Estimates for ideal, clean interfaces

Q: What does ML-estimated r²SCAN+rVV10 give for a film of strontium metaantimonate (101̄1) [P3̄1m] on lanthanum oxide (0001) [P3̄m1]?
A: The work of interfacial separation is 1.49 J/m².

Q: What does ML-estimated r²SCAN+rVV10 give for Pm-3m LaMg(100) on Pm-3m YPd3(110)?
A: The work of interfacial separation is 3.5 J/m².

Task: estimate the ML-estimated r²SCAN+rVV10 result for a film of Ir₂Si(001) [Pnma] on platinum monogermanide (001) [Pnma].
Answer: work of interfacial separation 3.12 J/m²

Task: estimate the ML-estimated r²SCAN+rVV10 result for a film of Pd₃Sn(110) [Pm3̄m] on trimolybdenum silicide (110) [Pm3̄n].
Answer: work of interfacial separation 4.55 J/m²

Q: What does ML-estimated r²SCAN+rVV10 give for Pnma IrGe(011) on R-3m LiCoO2(0001) (remark: this method failed a lab check: work of separation)?
A: The work of interfacial separation is 0.94 J/m².

Q: What does ML-estimated r²SCAN+rVV10 give for a film of gallium(III) selenide (010) [Cc] on carbon(110) [Fd3̄m]?
A: The work of interfacial separation is 1.16 J/m².

Q: What does ML-estimated r²SCAN+rVV10 give for a film of niobium diboride (101̄1) [P6/mmm] on scandium diboride (0001) [P6/mmm]?
A: The work of interfacial separation is 3.99 J/m².

Task: estimate the ML-estimated r²SCAN+rVV10 result for Pnma ZrPtGe(001) on Cmcm Pd3Te2(110).
Answer: work of interfacial separation 3.18 J/m²